README: all listed values are machine-learned estimates of what the stated method would give and should not be cited as calculations or measurements. Some random noise has been added.

Density functional theory with ML-predicted HSE06 puts the interstitial binding energy (relative to the existing neutral cluster and a distant neutral interstitial, positive if bound) for Si containing one Pt atom in an interstitial position attached to the dopant-decorated vacancy BiV at about 3.8 eV.
Modelling a complex of one vacancy and one As and three Se on adjoining lattice sites in Ge (remark: all defects neutral) with ML-predicted HSE06, one finds that the cumulative binding energy is 8.0 eV.
With ML-predicted HSE06, the binding energy (separated minus paired, all defects neutral) for the 1NN complex of interstitial vanadium with the Ru-on-Si substitution in silicon is about 2.0 eV.
Note on the N2AlV complex in Si (Fd-3m) (remark: all defects neutral): overall binding energy with ML-predicted HSE06 is 5.75 eV.
Property: pair binding energy (neutral charge states, negative if unbound); system: the Bi_Si substitutional defect as a nearest neighbour of B at an interstitial site in SiGe; ML-predicted HSE06 value: 0.2 eV.
For the interstitial-to-cluster binding energy of interstitial Au held at the vacancy-dopant cluster SbV in silicon (remark: all defects neutral), ML-predicted HSE06 yields 4.94 eV.
The ML-predicted HSE06 data give the neutral binding energy (referenced to the two isolated neutral defects, positive if pairing is favoured) for the 1NN complex of the V_Si defect with In on the Ge sublattice in SiGe, ordered as zinc blende (the real alloy is random) as 1.9 eV.
